Output of a DFT surrogate for real and hypothetical materials.

CaAlSi5O2N7 in P1
functional: ML-r2SCAN
remark: without LO-TO splitting
highest phonon wavenumber at q = 0 (without LO–TO splitting): 1114 1/cm

Mg3ZnTe4 in #26, Te vacancy (V_{Te})
functional: ML-r2SCAN+rVV10 with HSE06 band edges
remark: further charges may be stable
trap level E_t − E_v (0/-1): 2.44 eV

WSi2N4 monolayer contacted by In(101)
functional: ML-r2SCAN+rVV10
work of adhesion W_adh for rigid separation: 0.32 J/m^2

Zr2WN3 in #12
functional: ML-r2SCAN
bulk modulus: 286 GPa

Ag3Au8Al in P2/m
functional: ML-r2SCAN
ħω_p: 7.07 eV

Ti3Be gate on a-ZrO2
functional: ML-r2SCAN
remark: a learned potential made the glass; this method failed a lab check
Φ_m,eff: 3.76 eV

Sr3Zr2O7 in I4/mmm, (001) surface
functional: ML-r2SCAN
ionization potential (IP): 4.50 eV

CuCd2NaS4 in #121, (102) surface
functional: ML-r2SCAN+rVV10
surface energy σ: 0.48 J/m^2

amorphous Sb21Ge7Se63Te9
functional: ML-r2SCAN+rVV10
remark: a learned potential made the glass
E: 17.8 GPa

Pb(001)/LiYF4(112) interface
functional: ML-r2SCAN+rVV10 with HSE06 band edges
Schottky barrier height for electrons: 3.77 eV

Na3B5O8S in #14, (10-1) surface, from the bulk band edges
functional: ML-HSE06
ionization potential (IP): 6.53 eV

Li3ScAs2 in #166, (0001) surface
functional: ML-r2SCAN
ionization potential (IP): 3.01 eV

junction between InGaN (In content 37.5%) and ZnO on a (10−10) ZnO substrate
functional: ML-HSE06 with spin–orbit coupling
remark: this method failed a lab check
E_v(In0.375Ga0.625N) - E_v(ZnO): 0.24 eV

orthorhombic SrZrO3(001)/tetragonal CuAlS2(101) stack
functional: ML-r2SCAN+rVV10 with HSE06 band edges
E_v(SrZrO3) - E_v(CuAlS2): -2.69 eV

In3Te2AsP in #160
functional: ML-HSE06
predicted VBM–CBM gap: 0.00 eV

Ca2As2O7 in #12
functional: ML-PBE0
enthalpy of formation: -2.17 eV atom⁻¹

HfTi2C2Bi in #194, (0001) surface
functional: ML-RPBE
ΔE_H (RPBE): -0.95 eV

junction between Al0.625Ga0.375As0.75Sb0.25 and AlGaAs (Al content 31.25%) on a (001) GaAs substrate
functional: ML-HSE06 with spin–orbit coupling
remark: this method failed a lab check
E_c(Al0.3125Ga0.6875As) - E_c(Al0.625Ga0.375As0.75Sb0.25): 0.00 eV

NaK2HoV2O8 in #164, (01-12) surface, from the bulk band edges
functional: ML-r2SCAN
remark: 4f levels left out
ionization potential (IP): 6.84 eV

C54 RuAl2(101) contacted by bcc Cs(110)
functional: ML-r2SCAN+rVV10 with HSE06 band edges
remark: this method failed a lab check
Schottky barrier height for electrons: 0.65 eV

Sr20Ga5Ir7O44 in #6, neutral Sr vacancy (V_{Sr}), μ_Sr at the Sr-rich limit
functional: ML-r2SCAN
ΔE_f: 6.21 eV

Mg2VNi9 in #123, (100) surface
functional: ML-r2SCAN
WF: 4.36 eV

K2ScMo2O8F in C2/c
functional: ML-HSE06, on the structure from r2SCAN+rVV10
ε_∞ (HSE06): 2.91

Sr4SbNSe in I4mm, at 300 K
functional: ML-r2SCAN+rVV10
isotopically pure κ_ph: 1.73 W/(m·K)